Within ML-r2SCAN+U, CrCoIrO6 (C2/c) is found to have an average sound speed v_avg of 3.90 km s⁻¹.
orthorhombic CuFr6O8Si2 (Pmm2, No. 25) was studied in ML-r2SCAN, where its average sound speed v_avg equals 1.66 km s⁻¹.
Within ML-r2SCAN, tetragonal CaInSi6Y2 (P4/mmm, No. 123) is found to have an average sound speed v_avg of 3.40 km s⁻¹.
Within ML-r2SCAN, rhombohedral Hf2O8Sr3 (R-3m, No. 166) is found to have an average sound speed v_avg of 2.81 km s⁻¹.